Machine-learning estimates, not calculations

ML-r2SCAN+rVV10 gives tetragonal WB(001)/tetragonal AgAlSe2(103) (remark: this method failed a lab check: work of separation) an interfacial work of separation of 1.34 J/m². ML-r2SCAN+rVV10 predicts that orthorhombic Cu3Sn(100)/cubic ZnS(110) (remark: this method failed a lab check: work of separation) has an interfacial work of separation of 0.79 J/m². ML-r2SCAN+rVV10 gives cubic La(111)/monoclinic HfO2(11-1) (remark: this method failed a lab check: work of separation) an interfacial work of separation of 1.66 J/m². ML-r2SCAN+rVV10 gives tetragonal Gd2BiO2(101)/rhombohedral Sb2Te3(0001) (remark: this method failed a lab check: work of separation) an interfacial work of separation of 0.58 J/m². ML-r2SCAN+rVV10 gives tetragonal CdSiAs2(101)/cubic KTaO3(110) an interfacial work of separation of 0.74 J/m². ML-r2SCAN+rVV10 predicts that a Sr(001)/Mo-terminated SrMoO3(001) stack (remark: this method has passed no lab check, and failed one on pairs that react) has an interfacial work of separation of 1.63 J/m². ML-r2SCAN+rVV10 gives cubic CoO(100)/cubic NaBr(100) an interfacial work of separation of 0.43 J/m². ML-r2SCAN+rVV10 predicts that cubic PbTe(100)/cubic BP(100) has an interfacial work of separation of 1.55 J/m². ML-r2SCAN+rVV10 predicts that Cmcm Y3Ge4(001) on R-3m GaGeTe(0001) (remark: this method failed a lab check: work of separation) has an interfacial work of separation of 0.62 J/m². ML-r2SCAN+rVV10 predicts that Fm-3m Fe3Al(100) on Pm-3m NbIr3(100) has an interfacial work of separation of 6.6 J/m². ML-r2SCAN+rVV10 gives trigonal NiTe2(0001)/cubic PdSb2(100) an interfacial work of separation of 0.67 J/m². ML-r2SCAN+rVV10 predicts that tetragonal Sr2Nb5O9(001)/cubic CaF2(110) (remark: this method failed a lab check: work of separation) has an interfacial work of separation of 1.16 J/m².